Machine-learning estimates, not calculations

- cubic CoSi(110)/tetragonal Nb₅Si₃(110): surrogate r2SCAN+rVV10 work of separation per unit area 3.66 J m⁻²
- TiO₂(101) [P4₂/mnm]/high-temperature BaSiO₃(001): surrogate r2SCAN+rVV10 work of separation per unit area 1.14 J m⁻²
- Fe2P-type Pd₂Si(0001)/tetragonal Mo₃B₂(110): surrogate r2SCAN+rVV10 work of separation per unit area 4 J m⁻²
- Pm-3m SmRh(110) on Pm-3m TmAu(110): surrogate r2SCAN+rVV10 work of separation per unit area 2.81 J m⁻²
- cubic YbHg(111)/cubic PrH₂(111): surrogate r2SCAN+rVV10 work of separation per unit area 1.34 J m⁻²
- Pd(001) on WSi2(001) (molybdenum disilicide structure): surrogate r2SCAN+rVV10 (remark: this method has passed no lab check, and failed one on pairs that react) interface separation energy 4.84 J m⁻²
- Fm-3m Al(100) on P63/mmc RhTe(10-10): surrogate r2SCAN+rVV10 work of separation per unit area 1.59 J m⁻²
- tetragonal MnPd(001)/cubic BaS(100): surrogate r2SCAN+rVV10 (remark: this method failed a lab check: work of separation) work of separation per unit area 1.01 J m⁻²
- trigonal Ag₂F(011̄1)/monoclinic NbAs₂(001): surrogate r2SCAN+rVV10 work of separation per unit area 2.37 J m⁻²
- hexagonal LaZn₅(101̄0)/PbFCl-type NdSF(001): surrogate r2SCAN+rVV10 (remark: this method failed a lab check: work of separation) work of separation per unit area 1.43 J m⁻²
- Pm-3n Nb3Au(100) on Pm-3m VTc(111): surrogate r2SCAN+rVV10 work of separation per unit area 5.03 J m⁻²
- body-centered cubic Mo(111)/monoclinic ZrTe₃(101̄): surrogate r2SCAN+rVV10 work of separation per unit area 2.59 J m⁻²